{"formula": "Ni₃Sn₄(100)/BaPdS₂(110) interface", "xc": "ML-r2SCAN+rVV10 with HSE06 band edges", "remark": "this method failed a lab check", "Φ_Bn [eV]": 0.07}
{"formula": "ZrPtGe(001)/antimony selenide (100) interface", "xc": "ML-r2SCAN+rVV10 with HSE06 band edges", "remark": "this method failed a lab check", "Φ_Bn [eV]": 0.48}
{"formula": "triclinic Cs₂LiAl₃F₁₂", "sg": "P1̄", "xc": "ML-r2SCAN meta-GGA", "remark": "without LO-TO splitting", "highest optical phonon frequency at Γ [cm^-1]": 719}
{"formula": "Sr5GdMg6S11N", "sg": "P-1", "xc": "ML-r2SCAN meta-GGA", "formation enthalpy [eV per atom]": -1.96}